# Predictions of a model fitted to DFT for known or invented materials (not calculations)

Calculations on CuPN2(110) grown on FeSi(100) with ML-r2SCAN+rVV10 with HSE06 band edges yield a ΔEv (CuPN2 relative to FeSi) of -0.5 eV.
Calculations on a (01-12)-oriented La5S11Tm3 surface (P3m1, no. 156) with ML-DFT (r2SCAN) yield a surface energy of 0.7 J m-2.
With ML-r2SCAN+rVV10, we obtain for melt-quenched amorphous As0.59Se0.31Sb0.1 (remark: a learned potential made the glass) a formation energy relative to the pure elements of 0.0 eV/atom.
Calculations on CsNbSI4 (C2) with ML-DFT (r2SCAN) yield an electronic part of the relative permittivity at the r²SCAN level of 5.2.